Estimates for ideal, clean interfaces

Immm Nb3B4(001) on P6/mmm HfB2(0001) by ML-predicted r2SCAN+rVV10 => interface separation energy 5.23 J m-2
Sb(0001)/ZnWO4(010) (wolframite type) stack by ML-predicted r2SCAN+rVV10 (remark: this method failed a lab check: a work of adhesion's change between two substrates) => work of interfacial separation per unit area 0.3 J m-2
WN(10-12)/Sc2C(10-10) by ML-predicted r2SCAN+rVV10 => interface separation energy 4.8 J m-2
LuS(100)/OsAs2(010) by ML-predicted r2SCAN+rVV10 (remark: this method failed a lab check: work of separation) => interface separation energy 1.99 J m-2
R-3m KLaS2(0001) on Fm-3m SrS(100) by ML-predicted r2SCAN+rVV10 => interface separation energy 0.23 J m-2
MnIr(112)/NaTmS2(10-14) by ML-predicted r2SCAN+rVV10 (remark: this method failed a lab check: work of separation) => interface separation energy 1.83 J m-2
V8N(110)/PbS(110) by ML-predicted r2SCAN+rVV10 (remark: this method failed a lab check: work of separation) => interface separation energy 2.74 J m-2
BaSe3(001)/RbLaS2(0001) by ML-predicted r2SCAN+rVV10 => interface separation energy 0.28 J m-2
Ni2In3(0001)/HgIn(01-12) by ML-predicted r2SCAN+rVV10 => interface separation energy 1.58 J m-2
Hf3Ge2(110)/cubic ZnS(111)A by ML-predicted r2SCAN+rVV10 (remark: this method failed a lab check: work of separation) => interface separation energy 2.12 J m-2
Ti5Si3(10-11)/K2Se(110) by ML-predicted r2SCAN+rVV10 (remark: this method failed a lab check: work of separation) => interface separation energy 1.11 J m-2
Al(100)/LaSb(100) by ML-predicted r2SCAN+rVV10 => interface separation energy 1.19 J m-2